Neural-network predictions for real and hypothetical materials (not calculations)

With ML-r2SCAN, we obtain for a neutral Mn-site vacancy in Ba3Au4Mn4 (Immm, no. 71) (at the Mn-rich extreme) a ΔE_f of 0.51 eV. Calculations on a neutral Se-site vacancy in BaMo3Se3 (P63/m, no. 176) (at the Se-rich extreme) with ML-r2SCAN yield a ΔE_f of 3.54 eV. Calculations on a neutral Y-site vacancy in Y4AgTe (Pnma, no. 62) (at the Y-rich extreme) with ML-r2SCAN yield a ΔE_f of 1.52 eV. With ML-r2SCAN, we obtain for a neutral O-site vacancy in Na2Ga11O17 (R-3m, no. 166) (at the O-rich extreme) a ΔE_f of 3.32 eV. With ML-r2SCAN, we obtain for a neutral Al-site vacancy in Tl2Ga3Al3Te10 (R32, no. 155) (at the Al-rich extreme) a ΔE_f of 2.96 eV. Calculations on a neutral Ca-site vacancy in CaPtIn (Pnma, no. 62) (at the Ca-rich extreme) with ML-r2SCAN yield a ΔE_f of 2.98 eV. With ML-r2SCAN, we obtain for a neutral O-site vacancy in Zr4Ag3WO6 (C2/c, no. 15) (at the O-rich extreme) a ΔE_f of 5.51 eV. With ML-r2SCAN, we obtain for a neutral Ba-site vacancy in Ba4CuAu3 (Pmm2, no. 25) (at the Ba-rich extreme) a ΔE_f of 1.78 eV.